Rough figures, taken from calculations and perturbed at random.

The approximate r2SCAN+rVV10 with HSE06 band edges result for the CBO (SnS − Cu₂WS₄) of the SnS/Cu₂WS₄ vdW heterojunction is 0.85 eV.
Using approximate r2SCAN+rVV10 with HSE06 band edges, we find that the CBO (SnS₂ − ZrNCl) for the SnS₂/ZrNCl vdW heterojunction is about -0.31 eV.
The approximate r2SCAN+rVV10 with HSE06 band edges functional places the CBO (TiNBr − Mo₀.₂₅W₀.₇₅Te₂) for the TiNBr/W₀.₇₅Mo₀.₂₅Te₂ vdW heterojunction (remark: unreliable, as it has next to no gap) at about -0.9 eV.
What does approximate r2SCAN+rVV10 with HSE06 band edges give for the CBO (Bi₂Se₃ − SnS) of the Bi₂Se₃/SnS vdW heterojunction (remark: unreliable, as it has next to no gap)? about -2.41 eV.
If approximate r2SCAN+rVV10 with HSE06 band edges is used for the MoSeTe/ZnPS₃ vdW heterojunction, the resulting CBO (MoSeTe − ZnPS₃) is about -0.19 eV.
Estimated CBO (PdSe₂ − TiNBr) for the PdSe₂/TiNBr vdW heterojunction (remark: unreliable, as it has next to no gap) (approximate r2SCAN+rVV10 with HSE06 band edges): 1.6 eV.
If approximate r2SCAN+rVV10 with HSE06 band edges is used for the MgI₂/W₀.₅Mo₀.₅Se₂ vdW heterojunction, the resulting CBO (MgI₂ − Mo₀.₅W₀.₅Se₂) is about 1.4 eV.
In the case of the SnSe/BiBrTe vdW heterojunction, the CBO (SnSe − BiBrTe) from approximate r2SCAN+rVV10 with HSE06 band edges is 1.20 eV.
In approximate r2SCAN+rVV10 with HSE06 band edges, the CBO (Bi₂Se₃ − PtSe₂) associated with the Bi₂Se₃/PtSe₂ vdW heterojunction is -1.26 eV.
The CBO (WTe₂ − HfS₂) for the WTe₂/HfS₂ vdW heterojunction (remark: unreliable, as it has next to no gap), according to approximate r2SCAN+rVV10 with HSE06 band edges, is 1.2 eV.
If approximate r2SCAN+rVV10 with HSE06 band edges is used for BiTeI on Mo0.75W0.25S2, the resulting CBO (BiTeI − Mo₀.₇₅W₀.₂₅S₂) is about -1.0 eV.
We consider HfS2 on PdSe2, for which the approximate r2SCAN+rVV10 with HSE06 band edges CBO (HfS₂ − PdSe₂) is -1.37 eV.
Next is the WTeS/In2Se3-oct vdW heterojunction, where approximate r2SCAN+rVV10 with HSE06 band edges puts the CBO (WTeS − In₂Se₃-oct) at about 0.99 eV.
In this work, the CBO (PtSTe − MoSTe) for the PtSTe/MoSTe vdW heterojunction at the approximate r2SCAN+rVV10 with HSE06 band edges level is about -0.58 eV.
For the WSi₂N₄/MoTeSe vdW heterojunction, the CBO (WSi₂N₄ − MoTeSe) expected from approximate r2SCAN+rVV10 with HSE06 band edges is about 1.01 eV.
The approximate r2SCAN+rVV10 with HSE06 band edges prediction for the CBO (ZrSe₂ − HfSe₂) of the ZrSe₂/HfSe₂ vdW heterojunction is -0.45 eV.
